Machine-learning estimates, not calculations

## face-centered cubic Pt(110)/bcc Cr(110) stack
estimated r2SCAN+rVV10 results
interface separation energy: 5.24 J m-2

## Fd-3m HfW2(110) on C2/m NbSb2(001)
estimated r2SCAN+rVV10 results
interface separation energy: 3.94 J m-2

## hexagonal YCu5(10-10)/cubic V3Sn(100) stack
estimated r2SCAN+rVV10 results
interface separation energy: 3.09 J m-2

## body-centered tetragonal Pa(110)/monoclinic TaAs2(20-1) stack
estimated r2SCAN+rVV10 results
interface separation energy: 3.48 J m-2

## I4/mcm Ta2Si(101) on R-3m MoB2(10-14)
estimated r2SCAN+rVV10 results
interface separation energy: 4.25 J m-2

## hexagonal Mg(0001)/PuBr3-type DyCl3(010) stack
estimated r2SCAN+rVV10 results
remark: this method failed a lab check: work of separation
interface separation energy: 0.5 J m-2

## D0a Cu3Al(100)/trigonal La2O3(0001) stack
estimated r2SCAN+rVV10 results
remark: this method failed a lab check: work of separation
interface separation energy: 1.07 J m-2

## hexagonal LaGa2(0001)/SiO2(101) (I-42d) stack
estimated r2SCAN+rVV10 results
remark: this method failed a lab check: work of separation
interface separation energy: 2.88 J m-2